A fitted model's guesses for known or invented materials (not first-principles results)

Yb2Be26NbVCoPt [I4/mmm, #139] by ML-DFT-r2SCAN => plasma frequency 2.39 eV
AgPd5Mg [P-6, #174] by ML-DFT-r2SCAN => plasma frequency 4.77 eV
Ti3Ir [Immm, #71] by ML-DFT-r2SCAN => plasma frequency 3.75 eV
HfNi2Ga5 [I4/mmm, #139] by ML-DFT-r2SCAN => plasma frequency 4.62 eV
Ag3MnAs2Se6 [C2/m, #12] by ML-DFT-r2SCAN => plasma frequency 2.43 eV
Ti2Ga2N [P-6m2, #187] by ML-DFT-r2SCAN => plasma frequency 4.03 eV
Ca16Mg7Bi3Pd25 [R-3m] by ML-DFT-r2SCAN => plasma frequency 2.96 eV
Ti4ScCu [P4/mmm, #123] by ML-DFT-r2SCAN => plasma frequency 3.01 eV
BaCa7Hf3Au3 [Pmmn, #59] by ML-r²SCAN, from the Fermi surface => mean plasma frequency 1.77 eV
Pt5MgGe [P4/mmm] by ML-r²SCAN, from the Fermi surface => mean plasma frequency 5.32 eV
Ti3CrC [P4/nmm] by ML-DFT-r2SCAN => plasma frequency 2.60 eV
HfZr4Co4Cu4W3 [Pm, #6] by ML-DFT-r2SCAN => plasma frequency 2.21 eV
Sc2Ni9Sn [P4/mmm, #123] by ML-DFT-r2SCAN => plasma frequency 2.68 eV
KAu4Bi2 [I-4c2] by ML-DFT-r2SCAN => plasma frequency 3.32 eV
CdNiAgBi [P-62m, #189] by ML-DFT-r2SCAN => plasma frequency 4.73 eV
DyAl2Te3Mo3 [P6/mmm] by ML-DFT-r2SCAN => plasma frequency 2.54 eV